Estimated by a model fitted to DFT

Q: What does ML-r2SCAN give for Cl_C with a neighbouring V_C, q = -1 in SiC (P63mc) (4H)?
A: The diffusion barrier is 3.93 eV.

Q: What does estimated r2SCAN give for S_i in charge state 0 in ZrO2 (monoclinic)?
A: The activation energy for migration is 1.78 eV.

Task: estimate the ML-estimated HSE06 result for interstitial Fe diffusion in ZrSiO4 (I41/amd) (zircon-type, charge +2).
Answer: diffusion barrier 0.43 eV

Task: estimate the ML-r2SCAN result for the Li_Zn–V_Zn complex [-3] in ZnS (zinc-blende).
Answer: migration barrier 1.12 eV